ML estimates for materials that may not exist.

* Ca8GaSi3Ge3Pt9 (R-3m, No. 166): ML-r2SCAN meta-GGA plasma frequency 3.2 eV
* nickel platinum zinc silicide NiPtZn3Si (F-43m, No. 216): ML-r2SCAN meta-GGA bulk modulus 155 GPa
* Pa2Cl8F (P-1): ML-HSE06 hybrid DFT estimated band gap 1.0 eV
* Ba2GdAg5S6 (C2/m): ML-r2SCAN meta-GGA mean electron effective mass 0.7 m_e
* HgPb2Se4 (P-3m1): ML-HSE06 with spin-orbit coupling estimated band gap 0.0 eV
* amorphous Hf45In41Sb14 oxide: ML-r²SCAN+rVV10 (remark: a learned potential made the glass) Young's modulus 122 GPa
* film of Mo(110) on CoSi2(110): ML-r²SCAN+rVV10 (remark: this method failed a lab check) work of separation 4.7 J/m²
* Er3Li6KCs2Cl18 (C2, No. 5): ML-HSE06, on the structure from r²SCAN+rVV10 electronic permittivity in HSE06 2.6